Rough figures, taken from calculations and perturbed at random.

Here the unrelaxed interfacial separation energy per unit area for the amorphous zirconia–crystalline W3TaC4 interface, with 2 O/nm² at the interface (remark: a learned potential made the glass) is given by approximate r2SCAN as about 3.43 J m-2.
Modelling the vanadium nitride (100)–lead iodide monolayer interface with approximate r²SCAN+rVV10, one finds that the unrelaxed separation energy per unit area is 0.3 J m-2.
The approximate r2SCAN result for the unrelaxed interfacial separation energy per unit area of the amorphous alumina–crystalline HfMoN2 interface, with 4.5 O/nm² at the interface (remark: a learned potential made the glass) is 4.1 J m-2.
For the unrelaxed interfacial separation energy per unit area of the amorphous hafnium oxide–largely disordered CaZr interface, with 2 O/nm² at the interface (remark: a learned potential made the glass), approximate r2SCAN yields 3.4 J m-2.
The unrelaxed separation energy per unit area that approximate r²SCAN+rVV10 assigns to the tungsten disilicide (110)–zirconium diselenide monolayer interface is about 0.87 J m-2.
System: crystalline Ti3NbN4 on amorphous HfSiO4 with 4.5 O/nm² between them (remark: a learned potential made the glass); functional: approximate r2SCAN; unrelaxed interfacial separation energy per unit area: 2.76 J m-2.
In the case of the nickel disilicide (111)–α-In2Se3 monolayer (octahedral indium down) interface (remark: the sheet didn't stay whole), the unrelaxed separation energy per unit area from approximate r²SCAN+rVV10 is about 0.3 J m-2.
This section concerns crystalline Zr3NbN4 on amorphous HfO2 (remark: a learned potential made the glass), whose unrelaxed interfacial separation energy per unit area in approximate r2SCAN is 2.49 J m-2.
The approximate r²SCAN+rVV10 unrelaxed separation energy per unit area for the lead(111)–tin selenide monolayer interface is about 0.6 J m-2.
The approximate r2SCAN unrelaxed interfacial separation energy per unit area for the amorphous alumina–crystalline HfMo interface (remark: a learned potential made the glass) is 3.69 J m-2.
Within the approximate r2SCAN approximation, the unrelaxed interfacial separation energy per unit area for the amorphous hafnium silicate–AlSc interface (remark: a learned potential made the glass) takes the value about 2.33 J m-2.
Here the unrelaxed interfacial separation energy per unit area for the amorphous zirconia–crystalline NbZrC2 interface, with 4.5 O/nm² at the interface (remark: a learned potential made the glass) is given by approximate r2SCAN as 3.6 J m-2.
Density functional theory with approximate r2SCAN puts the unrelaxed interfacial separation energy per unit area for the amorphous zirconia–crystalline Zr3TiN4 interface, with 4.5 O/nm² at the interface (remark: a learned potential made the glass) at about 5.31 J m-2.
For the molybdenum(111)–hafnium diselenide monolayer interface, approximate r²SCAN+rVV10 gives the unrelaxed separation energy per unit area as 2.10 J m-2.
Approximate r2SCAN | crystalline TiVC2 on amorphous ZrO2 with 7 O/nm² between them (remark: a learned potential made the glass) | unrelaxed interfacial separation energy per unit area | about 3.29 J m-2
The unrelaxed interfacial separation energy per unit area obtained with approximate r2SCAN for crystalline Mo3WN4 on amorphous HfO2 (remark: a learned potential made the glass) is about 2.53 J m-2.
For the unrelaxed interfacial separation energy per unit area of the amorphous silica–Ta3Ir interface (remark: a learned potential made the glass), approximate r2SCAN yields 2.09 J m-2.
